Surrogate-model predictions

{"compound": "wurtzite GaN", "space_group": "P63mc", "system": "K on Ga's site next to P on N's site", "method": "ML-HSE06", "association energy (p-type limit, EF = Ev, > 0 is attractive) [eV]": 2.41}
{"compound": "4H-SiC", "space_group": "P63mc", "system": "Cl on C's site next to S on C's site", "method": "ML-HSE06", "association energy (p-type limit, EF = Ev, > 0 is attractive) [eV]": -2.42}
{"compound": "HfO2", "space_group": "No. 29", "system": "Ag_Hf-S_O complex", "method": "ML-predicted HSE06", "association energy (Ag_Hf′′′ + S_O^{••} → (Ag_Hf-S_O)′, > 0 is attractive) [eV]": 2.47}
{"compound": "MgO", "space_group": "Fm-3m", "system": "Be on Mg's site next to Hf on Mg's site", "method": "ML-predicted HSE06", "association energy (Be_Mg^{×} + Hf_Mg^{×} → (Be_Mg-Hf_Mg)^{×}, > 0 is attractive) [eV]": 0.81}
{"compound": "zinc-blende GaAs", "space_group": "F-43m", "system": "vacancy of Ga next to interstitial Cl", "method": "ML-predicted HSE06", "association energy (p-type limit, EF = Ev, > 0 is attractive) [eV]": 1.53}
{"compound": "c-In2O3", "system": "W_In-Be_i complex", "method": "ML-predicted HSE06", "association energy (n-type limit, EF = Ec, > 0 is attractive) [eV]": -0.53}
{"compound": "beta-Ga2O3", "system": "Lu_Ga-S_O complex", "method": "surrogate HSE06", "association energy (n-type limit, EF = Ec, > 0 is attractive) [eV]": -0.38}
{"compound": "α-quartz SiO2", "space_group": "P3221", "system": "Zn on Si's site next to a vacancy of O", "method": "estimated HSE06", "association energy (Zn_Si′ + V_O^{••} → (Zn_Si-V_O)^{•}, > 0 is attractive) [eV]": 4.08}